Output of a DFT surrogate for real and hypothetical materials (not calculations):

With ML-r²SCAN, we obtain for a (112̄2)-oriented surface of trigonal V₂MgAg₂BaO₈ [P3̄, No. 147] (from the bulk band edges) an IP of 6.5 eV.